Estimated by a model fitted to DFT

Q: What does ML-estimated HSE06 give for H(i)-Fe(In) in c-diindium trioxide (remark: shallow levels aren't counted)?
A: The (2+/+) thermodynamic transition level above the valence band edge is 0.2 eV.